| compound | theory | remark | formation energy [eV/atom] |
|---|---|---|---|
| (Ga2O3)0.444(In2O3)0.407(SiO2)0.148 glass | ML-r2SCAN+rVV10 | a learned potential made the glass | -2.00 |
| (Ta2O5)0.57(P2O5)0.25(Nb2O5)0.18 glass | ML-r2SCAN+rVV10 | a learned potential made the glass | -2.83 |
| B60N40 glass (density 2.306 g/cm³) | ML-r2SCAN+rVV10 | a learned potential made the glass | -0.65 |
| (ZnO)0.58(SiO2)0.34(TiO2)0.08 glass | ML-r2SCAN+rVV10 | a learned potential made the glass | -2.32 |